All values below are estimates from a machine-learned model of what the named method would give, not calculations or measurements. Some random noise has been added.

Result for a H–Ga defect pair (H_i–Ga_Al) in theta-aluminium oxide, estimated HSE06 level, binding energy (positive if they attract) (between neutral defects): 1.1 eV.
For the Ti_Ge-Mo_i complex in Ge, we find the estimated HSE06 binding energy (positive if they attract) (between neutral defects) to be about 1.8 eV.
The estimated HSE06 number for the binding energy of the complex for neutral defects (energy cost of separating the pair) of a complex of a silicon-site vacancy and platinum on the silicon site in zinc-blende carborundum is 1.5 eV.
For the vanadium interstitial neighboring Ag at the Zr position in monoclinic ZrO2, the estimated HSE06 binding energy of the complex (neutral pair from neutral constituents, positive = bound) is about 6.9 eV.
[estimated HSE06] The pair binding energy (> 0 is attractive) for neutral defects for the Mg$_{\mathrm{Cd}}$–Li$_{\mathrm{i}}$ pair in CdTe is 0.6 eV.
Estimated HSE06 puts the binding energy of the complex (positive = bound) for neutral pair from neutral constituents for a substitutional Br impurity at the As site next to an interstitial Zr atom in CuAu-I ordered InGaAs2 (P-4m2, No. 115, alloy in an ordered configuration) at about 0.4 eV.
If estimated HSE06 is used for Ge (germanium) containing an extra Pd atom between lattice sites attached to a monovacancy with one Zn substituted in its first shell, the resulting sequential binding energy (energy with which the preformed neutral cluster holds one further neutral interstitial) is 2.78 eV.
